Estimated by a model fitted to DFT

Compound, Theory, Remark, Work of separation per unit area [J m⁻²]
rutile IrO2(100)/cubic SnTe(100), ML-predicted r²SCAN+rVV10, this method failed a lab check: work of separation, 1.75
B2 TiTc(100)/tetragonal Hf5Te4(110), ML-predicted r²SCAN+rVV10, -, 2.68
hexagonal MoC(11-20)/hexagonal WC(10-10), ML-predicted r²SCAN+rVV10, -, 4.86
P21/c MoO2(10-1) on R-3m RbTbS2(10-14), ML-predicted r²SCAN+rVV10, this method failed a lab check: work of separation, 0.56
Fd-3m ZrW2(110) on I-42d AgAlTe2(110), ML-predicted r²SCAN+rVV10, this method failed a lab check: work of separation, 2.38
δ-Ni2Si(001)/hexagonal Ru(10-10), ML-predicted r²SCAN+rVV10, -, 4.58
P63/mmc AlTi4N3(0001) on Pm-3m TbHg(100), ML-predicted r²SCAN+rVV10, -, 3.4
chalcopyrite AgInTe2(001)/tetragonal SnO2(110), ML-predicted r²SCAN+rVV10, -, 1.13
cubic FeSi(110)/cubic PbS(110), ML-predicted r²SCAN+rVV10, -, 1.57
cubic ScS(100)/D03 LaMg3(100), ML-predicted r²SCAN+rVV10, -, 1.16
cubic V3Sb(100)/rhombohedral LaCuO3(01-12), ML-predicted r²SCAN+rVV10, -, 6.41
hexagonal AuSn(10-11)/hexagonal AlB2(10-11), ML-predicted r²SCAN+rVV10, -, 1.63